{"formula": "Co2ErGe2", "sg": "I4/mmm", "xc": "ML-r²SCAN", "lowest plasmon [eV]": 17.4}
{"formula": "Bi8La21Te48Y3", "sg": "R-3", "xc": "ML-r2SCAN and r2SCAN+rVV10", "birefringence": 0.055}
{"formula": "CaH4Na2", "sg": "I4_1/acd", "xc": "ML-r2SCAN+SOC", "r2SCAN gap with the coupling [eV]": 3.94}
{"formula": "MgNb2Co4Cu4Mo", "sg": "P2/m", "xc": "ML-r²SCAN", "resistivity times mean free path along worst axis [×10⁻¹⁶ Ω m²]": 45.2}
{"formula": "Al4Cu3Pd6S8", "sg": "Cmmm", "xc": "ML-r2SCAN+rVV10", "elastic constant (C44) [GPa]": 24.6}
{"formula": "As4Be3Co4Ir4Mn2Si3Sr2", "sg": "I4/mmm", "xc": "ML-r²SCAN", "states at Fermi level [per eV per atom]": 0.277}
{"formula": "SrCu2AuZn", "sg": "C2/m", "xc": "ML-r²SCAN", "Poisson ratio": 0.361}
{"formula": "orthorhombic BiGaO3(001)/cubic C(111) heterostructure", "xc": "ML-r2SCAN+rVV10 with HSE06 band edges", "conduction offset (film less substrate) [eV]": -2.48}